Estimates from a network trained on simulations for known or invented materials (not simulated directly)

[ML-r2SCAN+rVV10] C3F13IrO3Sb2(10-10) surface (P3): ionization potential (IP) = 7.44 eV